# Predictions of a model fitted to DFT for real and hypothetical materials

the Ta$_{2}$Ni–AlAs(001) interface was studied in ML-r2SCAN, where its energy per unit interface area equals 1.01 J/m².
the HfRh–GaN(0001) interface was studied in ML-r2SCAN, where its energy per unit interface area equals 0.51 J/m².